Every entry in this file is a machine-learned estimate of what the listed functional would return, not a calculated or measured result. Some random noise has been added.

The ML-estimated HSE06 total cluster binding energy for a complex of one vacancy and two Al and two Si on adjoining lattice sites in germanium (remark: all defects neutral) is 1.3 eV.
The short answer is that the ML-estimated HSE06 binding energy E_b (neutral pair from neutral constituents, > 0 is attractive) for lithium at an interstitial site complexed with nitrogen at an interstitial site in IGZO (P2/m, long-range-ordered alloy) is 2.03 eV.
For the pairing energy (isolated defects minus complex) for neutral defects for N on Ge's site next to interstitial B in zinc-blende SiGe (F-43m, an ordered alloy), the ML-estimated HSE06 value is 3.9 eV.
Note that the ML-estimated r2SCAN work of separation after relaxation for Pt(111) on pseudobrookite-structured Ta3N5(110) with a sheet density of 1.2e15 hydrogen atoms per cm² between them (remark: not checked against measurements) is about 0.6 J/m^2.
Our ML-estimated HSE06 estimate of the complex binding energy for neutral pair from neutral constituents (positive if bound) for the (Br_O + Cd_Sr) complex in tetragonal strontium titanium trioxide is about 1.98 eV.
In the ML-estimated HSE06 description of the first-neighbour pair formed by an added ruthenium atom on top of the layer and an adsorbed boron atom in single-layer MoS2 (remark: all defects neutral), the pair binding energy is 2.9 eV.
[ML-estimated r²SCAN+rVV10] The relaxed film-substrate work of separation for the Ag(001)/ζ-Fe2N-structured W2C(111) junction incorporating carbon at 3.1 atoms per nm² (remark: this method has passed no lab check, and failed one on pairs that react) is about 2.3 J/m^2.
With ML-estimated r2SCAN, the interfacial segregation energy for platinum at an interstitial site placed at the Mo-on-Ge(001) interface (remark: an idealized interface) is -2.4 eV.
As for the Ag(001)-on-anti-rutile-structured Ti2N(101) interface carrying fluorine at a coverage of 0.20 ML (remark: not checked against measurements), the film-substrate work of separation (including relaxation, with the impurity remaining on the surface where it is more stable) with ML-estimated r2SCAN comes out at 1.4 J/m^2.
Density functional theory with ML-estimated HSE06 puts the complex binding energy (positive if bound) for neutral pair from neutral constituents for an Ag interstitial neighboring a Hf interstitial (Ag_i–Hf_i) in quartz-type germanium dioxide at -0.3 eV.
[ML-estimated r2SCAN] The interface segregation energy (referenced to the dopant inside the semiconductor, negative if the best interface site attracts it) for a single zinc interstitial at the buried interface of Tl-covered Ge(001) (remark: an idealized interface) is -1.72 eV.
The entry for the complex formed by Cl at an interstitial site and C incorporated on the O sublattice in rutile germanium dioxide (P4$_2$/mnm) records the ML-estimated HSE06 E$_{bind}$ for neutral pair from neutral constituents (energy cost of separating the pair) as 2.7 eV.
In the ML-estimated HSE06 description of a vacancy decorated with three Si on adjacent substitutional sites in diamond-cubic germanium after capturing interstitial carbon, the sequential binding energy (energy with which the preformed neutral cluster holds one further neutral interstitial) is about 5.4 eV.
